Properties predicted by machine learning for materials that may not exist

According to ML-r2SCAN, quasi-harmonic to first order, cubic Mg3Sb (magnesium antimonide) (#221) has a direction-averaged linear expansion coefficient α_L(300 K) computed with the r2SCAN functional of 26 ×10⁻⁶ K⁻¹.